Al₁₂O₂₄PoSSr₈ (P4̄3m) by ML-HSE06 hybrid DFT => estimated band gap Eg 3.07 eV
amorphous Zr76La20Y4 oxide by ML-r²SCAN+rVV10 (remark: a learned potential made the glass) => mass density 5.65 g cm⁻³